Estimated by a model fitted to DFT

Im-3m Na(111) on P6/mmm CoSn(0001)
functional: ML-predicted r2SCAN+rVV10
interfacial work of separation: 1.36 J/m2

CoSn$_2$(100) grown on Dy(10$\bar{1}$1)
functional: ML-predicted r2SCAN+rVV10
interfacial work of separation: 2.57 J/m2

P63/mmc InSe(0001) on Fm-3m Rb2O(111)
functional: ML-predicted r2SCAN+rVV10
interfacial work of separation: 0.33 J/m2

LaSb(100) grown on ε-GaSe(0001)
functional: ML-predicted r2SCAN+rVV10
remark: this method failed a lab check: work of separation
interfacial work of separation: 0.31 J/m2

Hf$_2$Ge(112) grown on GdGaO$_3$(110)
functional: ML-predicted r2SCAN+rVV10
remark: this method failed a lab check: work of separation
interfacial work of separation: 2.71 J/m2

RhSi(100) grown on PdHg(101)
functional: ML-predicted r2SCAN+rVV10
interfacial work of separation: 2.47 J/m2

LaMg$_2$(111) grown on Pd$_2$Si(10$\bar{1}$0)
functional: ML-predicted r2SCAN+rVV10
interfacial work of separation: 3.06 J/m2

LiO(10$\bar{1}$2) grown on Sr$_4$P$_2$O(001)
functional: ML-predicted r2SCAN+rVV10
interfacial work of separation: 1.34 J/m2

bcc W(110) grown on monoclinic HfZrO$_4$(001) [ferroelectric hafnia (100)]
functional: ML-predicted r2SCAN+rVV10
remark: this method failed a lab check: work of separation
interfacial work of separation: 2.2 J/m2

Al$_3$Sc(111)/MoN(10$\bar{1}$1)
functional: ML-predicted r2SCAN+rVV10
remark: this method has passed no lab check, and failed one on pairs that react
interfacial work of separation: 3.35 J/m2

Bi$_2$OS$_2$(001) grown on ZrSe$_3$(001)
functional: ML-predicted r2SCAN+rVV10
interfacial work of separation: 0.32 J/m2

Rh(110) grown on La$_2$O$_2$Se(0001)
functional: ML-predicted r2SCAN+rVV10
remark: this method failed a lab check: work of separation
interfacial work of separation: 1.65 J/m2

Ta$_3$AlC$_2$(0001) grown on ZnCN$_2$(110)
functional: ML-predicted r2SCAN+rVV10
remark: this method failed a lab check: work of separation
interfacial work of separation: 1.56 J/m2

Al(111) grown on Ge(100)
functional: ML-predicted r2SCAN+rVV10
remark: this method failed a lab check: work of separation
interfacial work of separation: 1.57 J/m2

cubic C(111) grown on CuAlS$_2$(101)
functional: ML-predicted r2SCAN+rVV10
interfacial work of separation: 0.9 J/m2

CoAl(110)/ThO$_2$(111)
functional: ML-predicted r2SCAN+rVV10
remark: this method failed a lab check: a work of adhesion's change between two substrates
interfacial work of separation: 1.1 J/m2

HgF$_2$(111) grown on RbDyO$_2$(10$\bar{1}$1)
functional: ML-predicted r2SCAN+rVV10
interfacial work of separation: 1.43 J/m2

Ho$_2$O$_2$Se(0001) grown on ZnTiO$_3$(0001)
functional: ML-predicted r2SCAN+rVV10
interfacial work of separation: 1.12 J/m2

CoSn(0001) grown on ZrTe(10$\bar{1}$0)
functional: ML-predicted r2SCAN+rVV10
interfacial work of separation: 1.26 J/m2

Ir(111) grown on SnO$_2$(110)
functional: ML-predicted r2SCAN+rVV10
remark: this method failed a lab check: work of separation
interfacial work of separation: 1.74 J/m2

I4/mmm TaNi2(112) on Fd-3m TiW(110) [bcc (110)]
functional: ML-predicted r2SCAN+rVV10
interfacial work of separation: 4.81 J/m2

Fd-3m LaRu2(100) on Fm-3m Rb2S(110)
functional: ML-predicted r2SCAN+rVV10
remark: this method failed a lab check: work of separation
interfacial work of separation: 1.11 J/m2

CaMg$_2$As$_2$(0001) grown on Sc$_2$S$_3$(001)
functional: ML-predicted r2SCAN+rVV10
interfacial work of separation: 0.76 J/m2

Ac(111) grown on LaYO$_3$(100)
functional: ML-predicted r2SCAN+rVV10
remark: this method failed a lab check: work of separation
interfacial work of separation: 1.36 J/m2

NdTe(100) grown on Bi(01$\bar{1}$5)
functional: ML-predicted r2SCAN+rVV10
interfacial work of separation: 0.72 J/m2

AlB$_2$(10$\bar{1}$2) grown on LiBr(100)
functional: ML-predicted r2SCAN+rVV10
remark: this method failed a lab check: work of separation
interfacial work of separation: 0.35 J/m2

Ta(100) grown on CoPt(101)
functional: ML-predicted r2SCAN+rVV10
interfacial work of separation: 4.72 J/m2

Pm-3m TiRe(111) on Fm-3m MgSe(100)
functional: ML-predicted r2SCAN+rVV10
remark: this method failed a lab check: work of separation
interfacial work of separation: 1.79 J/m2

YScO$_3$(001) grown on cubic GaN(110)
functional: ML-predicted r2SCAN+rVV10
interfacial work of separation: 2.54 J/m2

GaPO$_4$(0001) grown on SrCl$_2$(111)
functional: ML-predicted r2SCAN+rVV10
interfacial work of separation: 1.14 J/m2

Nb$_2$GaC(0001) grown on V$_3$Ge(110)
functional: ML-predicted r2SCAN+rVV10
interfacial work of separation: 4.62 J/m2

TmMg(100) grown on Zr$_5$Ge$_3$(10$\bar{1}$0)
functional: ML-predicted r2SCAN+rVV10
interfacial work of separation: 2.77 J/m2